Machine-learning estimates, not calculations

formula; symmetry; system; method; remark; result
monoclinic hafnia; -; complex formed by a P atom occupying a Hf lattice site and a Te atom occupying an O lattice site (PHf–TeO); surrogate hybrid DFT (HSE06); -; binding energy (positive if they attract) (P_Hf(+1) + Te_O(+2) → P_Hf–Te_O(+3)) 1.6 eV
4H-silicon carbide; P63mc, #186; complex formed by a native C interstitial and a Mn interstitial defect (C_{i}–Mn_{i}); ML-predicted hybrid DFT (HSE06); shallow levels aren't counted; transition level above valence band (+2/+1) 0.64 eV
wurtzite GaN; P63mc; Si on N's site next to interstitial Li; estimated hybrid DFT (HSE06); -; binding energy (positive if they attract) (Si_N(0) + Li_i(+1) → Si_N–Li_i(+1)) 0.33 eV
w-aluminum nitride; -; complex formed by an As atom occupying a N lattice site and a S atom occupying a N lattice site (AsN–SN); ML-predicted hybrid DFT (HSE06); -; binding energy (positive if they attract) (As_N(0) + S_N(+1) → As_N–S_N(+1)) -0.03 eV